Surrogate-model predictions

formula & symmetry & case & functional & remark & result \\
\hline
zinc-blende boron arsenide & - & interstitial Ni diffusion, +1 charge state & surrogate DFT-r2SCAN & - & migration barrier 1.08 eV \\
tetragonal rutile tin dioxide & - & C–Mg complex (C_O–Mg_Sn) & ML-predicted DFT-HSE06 & - & binding energy for (C_O–Mg_Sn)[2+] from C_O[4+] + Mg_Sn[2−] (positive means attraction) 4.53 eV \\
cubic cadmium telluride & - & Al–Ca complex (Al_Cd–Ca_Cd) & surrogate DFT-HSE06 & - & binding energy for EF at midgap (positive means attraction) 0.08 eV \\
IGZO & P2/m, #10 & Sb–Co complex (Sb_Ga–Coᵢ), ordered mixed crystal & estimated DFT-HSE06 & shallow levels aren't counted & (4+/3+) charge transition level above the VBM 1.14 eV \\
tetragonal tin monoxide & - & Ta–Na complex (Ta_Sn–Naᵢ) & ML-predicted DFT-HSE06 & - & binding energy for neutral defects (positive means attraction) -0.18 eV \\
CuAu-I ordered InGaAs₂ & P-4m2, #115 & S–Sb complex (S_As–Sb_Ga), ordered mixed crystal & estimated DFT-HSE06 & - & binding energy for (S_As–Sb_Ga)[1+] from S_As[1+] + Sb_Ga[2+] + 2 e⁻ (positive means attraction) 0.09 eV \\
bixbyite In2O3 & Ia-3 & C on O's site next to Li on In's site & ML-predicted DFT-HSE06 & - & binding energy for (C_O–Li_In)[4+] from C_O[6+] + Li_In[2−] (positive means attraction) 5.24 eV \\
w-aluminum nitride & - & Ti–H complex (Ti_Al–Hᵢ) & ML-DFT-HSE06 & shallow levels aren't counted & (0/1−) charge transition level above the VBM 4.36 eV \\
monoclinic zirconia & P2₁/c, #14 & In–Sn complex (In_Zr–Sn_Zr) & estimated DFT-HSE06 & shallow levels aren't counted & (0/1−) charge transition level above the VBM 0.65 eV \\
zinc-blende SiGe & - & Ag–Sb complex (Ag_Ge–Sb_Si), ordered mixed crystal & surrogate DFT-HSE06 & - & binding energy for EF at the CBM (positive means attraction) 1.02 eV \\
4H-silicon carbide & - & defect pair of Cl incorporated on the C sublattice and vanadium at an interstitial site & ML-predicted DFT-HSE06 & - & binding energy for (Cl_C–vanadiumᵢ)[1+] from Cl_C[1+] + vanadiumᵢ[0] (positive means attraction) 1.62 eV \\
diamond-cubic germanium & Fd-3m, #227 & Ag–In complex (Ag_Ge–In_Ge) & ML-estimated DFT-HSE06 & - & binding energy for (Ag_Ge–In_Ge)[0] from Ag_Ge[0] + In_Ge[1−] + h⁺ (positive means attraction) 0.79 eV \\